Surrogate-model predictions

Compound  Method  Remark  Work of separation [J m-2]
Au (100) on LiRhO2 (10-14)  ML-r2SCAN+rVV10  this method failed a lab check: work of separation  1.5
WC (10-10) on ThS2 (100)  ML-r2SCAN+rVV10  this method failed a lab check: work of separation  0.9
TiN (001)–Y-terminated YB2 (0001) (aluminium diboride structure) interface  ML-r2SCAN+rVV10  this method has passed no lab check, and failed one on pairs that react  1.7
Fe2B (001) on Li3P (0001)  ML-r2SCAN+rVV10  this method failed a lab check: work of separation  1.7
Zr (10-11) on WSi2 (001)  ML-r2SCAN+rVV10  -  4.3
P6/mmm TiB2(10-12) on I4/mmm Sr4P2O(001)  ML-r2SCAN+rVV10  this method failed a lab check: work of separation  1.6
CuPd (110)–SiO2 (001) (α-cristobalite structure) interface  ML-r2SCAN+rVV10  this method failed a lab check: a work of adhesion's change between two substrates  1.6
Re (0001) on Sb (0001)  ML-r2SCAN+rVV10  -  1.9
I4/mcm Nb5Ge3(110) on Fddd TiGe2(111)  ML-r2SCAN+rVV10  -  3.5
Hf (0001) on Cu3Ge (001)  ML-r2SCAN+rVV10  -  3.6
Ag (100) on Sr2NBr (0001)  ML-r2SCAN+rVV10  this method failed a lab check: work of separation  0.4
HfMo2 (110) on InF3 (10-14)  ML-r2SCAN+rVV10  this method failed a lab check: work of separation  3.3